cubic BaCu₄F₁₂ [Im-3m, no. 229]
functional: ML-HSE06
estimated band gap: 0.00 eV

NiV2O6 [Pbcn], F on O's site
functional: ML-HSE06
remark: further charges may be stable
transition level ε(+/0) measured from the VBM: 1.99 eV

Tl(10-10)–1L arsenene interface
functional: ML-r²SCAN+rVV10 with HSE06 band edges
remark: this method failed a lab check
n-type SBH: 0.52 eV

hexagonal Nb₅Si₃P [P6₃/mcm, no. 193]
functional: ML-r2SCAN
ħω_p: 3.59 eV